molybdenum carbide Mo₃C (Pnma)
functional: ML-r2SCAN meta-GGA
A^U: 0.136

calcium silver silicide Ca₂Ag₃Si₂ (C2/m)
functional: ML-r2SCAN meta-GGA
A^U: 0.62

CNNb₂ (P6₃/mmc)
functional: ML-r2SCAN meta-GGA
A^U: 0.129

Ba₄Fe₄GeSi₃ (P4̄m2)
functional: ML-r2SCAN meta-GGA
A^U: 3.6

CuNS₂Sr₆ (C2/m)
functional: ML-r2SCAN meta-GGA
A^U: 0.85

MgCu4Zn8 (I4/mmm)
functional: ML-r2SCAN meta-GGA
A^U: 0.47

Ca-Ni-Au-Zn compound Ca₄NiAu₂Zn (R3̄m)
functional: ML-r2SCAN meta-GGA
A^U: 0.140

MgCoO3 (P-1)
functional: ML-r2SCAN+U
A^U: 0.40

potassium thallium zirconium sulfide KTlZrS₃ (P2₁/m)
functional: ML-r2SCAN+rVV10
A^U: 1.65

Sr-Ni compound SrNi₂ (Fd3̄m)
functional: ML-r2SCAN meta-GGA
A^U: 0.187

Y-Pt-Ga-Sn compound YPtGaSn (P4̄m2)
functional: ML-r2SCAN meta-GGA
A^U: 0.71

calcium palladium oxide Ca₂PdO (P2₁/m)
functional: ML-r2SCAN meta-GGA
A^U: 0.48

Ba2La2AgPd16Au (Cm)
functional: ML-r2SCAN meta-GGA
A^U: 0.45

Y2ZnCu (P21/m)
functional: ML-r2SCAN meta-GGA
A^U: 2.07

In3NbN4 (Cmmm)
functional: ML-r2SCAN meta-GGA
A^U: 0.215

calcium copper aluminum germanide Ca₃CuAl₃Ge₂ (Cm)
functional: ML-r2SCAN meta-GGA
A^U: 0.181

silver calcium lanthanum iodide Ag₂CaLaI₄ (P2/m)
functional: ML-r2SCAN+rVV10
A^U: 2.18

As₂SiSr (I4̄2d)
functional: ML-r2SCAN+rVV10
A^U: 2.29

Dy-Mg-Pd compound DyMgPd (P6̄2m)
functional: ML-r2SCAN meta-GGA
A^U: 0.62

nickel silicide Ni₅Si₂ (Cccm)
functional: ML-r2SCAN meta-GGA
A^U: 1.44

Nb-Ni compound Nb₂Ni (I4/mmm)
functional: ML-r2SCAN meta-GGA
A^U: 0.55

Cu5FeO4 (P-1)
functional: ML-r2SCAN+U
A^U: 4.3

Nb4P3 (Cmcm)
functional: ML-r2SCAN meta-GGA
A^U: 0.35

ScCu2RuC (P4/mmm)
functional: ML-r2SCAN meta-GGA
A^U: 2.58

Co-Au compound CoAu (P4/mmm)
functional: ML-r2SCAN meta-GGA
A^U: 1.31

Dy-Mg-Al-Pd compound DyMg₂Al₂Pd (P2/m)
functional: ML-r2SCAN meta-GGA
A^U: 0.65

lanthanum scandium titanium sulfide La₂ScTiS₆ (P2₁/c)
functional: ML-r2SCAN meta-GGA
A^U: 0.30

barium lanthanum oxide BaLa₄O₆ (Cmcm)
functional: ML-r2SCAN meta-GGA
A^U: 0.37

Ge₂La₂NZr₂ (C2/m)
functional: ML-r2SCAN meta-GGA
A^U: 0.53

Sc-Ag-Zn compound Sc₂AgZn₁₆ (R3m)
functional: ML-r2SCAN meta-GGA
A^U: 0.063

KCd(OCNb)3 (Pnma)
functional: ML-r2SCAN meta-GGA
A^U: 3.9

CaSnO₃ (calcium stannate) (P4/mbm)
functional: ML-r2SCAN meta-GGA
A^U: 0.111